Machine-learning estimates, not calculations

compound; symmetry; system; functional; remark; result
wurtzite AlN; -; C substituting for N next to substitutional As on the N site; ML-predicted HSE06; shallow levels aren't counted; transition level for 0/-1 relative to the VBM 2.32 eV
hexagonal GaN; -; interstitial N atom immediately neighbouring a single Ca atom replacing Ga; estimated HSE06; shallow levels aren't counted; ε(0/-1) above the valence band maximum 2.48 eV
monoclinic Ga2O3; -; Re on the Ga sublattice adjacent to the As_O substitutional defect; estimated HSE06; shallow levels aren't counted; transition level for +3/+2 relative to the VBM 1.61 eV
4H-SiC; -; nearest-neighbor pair of substitutional arsenic on the carbon sublattice and silver in place of one silicon atom; ML-estimated HSE06; shallow levels aren't counted; (-1/-2) level measured from the valence band maximum 2.01 eV
bixbyite Sc2O3; -; Zn on the Sc sublattice next to an interstitial K atom; estimated HSE06; shallow levels aren't counted; 0/-2 thermodynamic level (from VBM) 5.3 eV
InGaZnO4; P2/m; nearest-neighbour pair of a single Sr atom replacing In and Na substituting for Zn, an ordered alloy; ML-estimated HSE06; shallow levels aren't counted; (-1/-2) level measured from the valence band maximum 0.96 eV
HfO2; Pca21; Sc at a Hf site beside a N atom occupying an O site; ML-estimated HSE06; shallow levels aren't counted; thermodynamic +3/+2 level above the valence band 1.34 eV
rutile SnO2; -; Ca on Sn's site next to Mg on Sn's site; ML-predicted HSE06; shallow levels aren't counted; transition level above valence band (+1/0) 0.26 eV
CaF2; Fm-3m; Mn at a Ca site next to a F interstitial; ML-estimated HSE06; shallow levels aren't counted; ε(0/-1) referenced to the valence band edge 4.19 eV
α-Al2O3; R-3c; Cd atom occupying an Al site next to a missing Al atom; surrogate HSE06; shallow levels aren't counted; -2/-3 level relative to the VBM 2.09 eV
fluorite CeO2; -; B on Ce's site next to interstitial Li; estimated HSE06; shallow levels aren't counted; location of ε(+3/+2) above the valence band edge 0.42 eV
beta-Si3N4; P63/m; nearest-neighbor pair of substitutional Zn on the Si sublattice and Sr in place of one Si atom; ML-HSE06; shallow levels aren't counted; E(0/-1) − E_VBM 1.07 eV